Estimated by a model fitted to DFT

trigonal HfTe2(0001) grown on hexagonal TaB2(10-12)
functional: ML-estimated r2SCAN+rVV10
work of separation: 1.16 J/m²

cubic LaSe(100) grown on tetragonal Ni3P(100)
functional: ML-estimated r2SCAN+rVV10
work of separation: 2.34 J/m²

cubic Ir(110) grown on cubic Ag2MoO4(110)
functional: ML-estimated r2SCAN+rVV10
remark: this method failed a lab check: work of separation
work of separation: 2.28 J/m²

orthorhombic SrNbO3(100) grown on cubic InSb(110)
functional: ML-estimated r2SCAN+rVV10
remark: this method failed a lab check: work of separation
work of separation: 1.21 J/m²